Machine-learning estimates, not calculations

A-lanthanum(III) oxide, Al–Cr complex (Al_La–Cr_i) by surrogate HSE06 (remark: shallow levels aren't counted) -> acceptor ionization energy (0/-) 4.66 eV
hafnium zirconate (Pc), N–W complex (N_O–W_Zr), modeled as an ordered alloy by surrogate HSE06 (remark: shallow levels aren't counted) -> (+/0) defect level above the top of the valence band 3.71 eV
monoclinic HfO2 (P21/c), vacancy of O next to interstitial N by surrogate HSE06 (remark: shallow levels aren't counted) -> (-/3-) defect level above the top of the valence band 5.23 eV
hafnium orthosilicate (I41/amd), F–Sn complex (F_O–Sn_Hf) by estimated HSE06 (remark: shallow levels aren't counted) -> (+/-) defect level above the top of the valence band 4.44 eV
bixbyite In2O3 (Ia-3), S on O's site next to Sb on In's site by ML-predicted HSE06 (remark: shallow levels aren't counted) -> (8+/4+) defect level above the top of the valence band 0.34 eV
zirconium orthosilicate (I41/amd), vacancy–Li complex (Vac_Si–Li_i) by ML-HSE06 (remark: shallow levels aren't counted) -> (+/0) defect level above the top of the valence band 1.61 eV
alpha-calcium difluoride, O–Si complex (O_F–Si_Ca) by surrogate HSE06 (remark: shallow levels aren't counted) -> (2+/+) defect level above the top of the valence band 2.51 eV
sinoite (disilicon dinitride oxide), O–Li complex (O_N–Li_i) by surrogate HSE06 (remark: shallow levels aren't counted) -> (2+/0) defect level above the top of the valence band 2.93 eV
diamond cubic elemental silicon, S–Ni complex (S_Si–Ni_i) by ML-predicted HSE06 (remark: shallow levels aren't counted) -> (2+/+) defect level above the top of the valence band 0.39 eV
alpha-quartz silicon dioxide, P–vacancy complex (P_O–Vac_O) by ML-HSE06 (remark: shallow levels aren't counted) -> acceptor ionization energy (0/-) 4.49 eV
theta-aluminium oxide, Hf–Sr complex (Hf_Al–Sr_Al) by ML-predicted HSE06 (remark: shallow levels aren't counted) -> (2+/+) defect level above the top of the valence band 0.34 eV
zinc blende aluminium arsenide (F-43m), Ge–Ni complex (Ge_Al–Ni_i) by surrogate HSE06 (remark: shallow levels aren't counted) -> (2+/+) defect level above the top of the valence band 0.09 eV